# Properties predicted by machine learning for possibly hypothetical materials (not calculations)

LiMg5N4 (No. 111) by ML-DFT (r2SCAN) -> modulus of elasticity in shear 64 GPa
Ti6CrGa (No. 200) by ML-DFT (LDA) -> modulus of elasticity in shear 48.6 GPa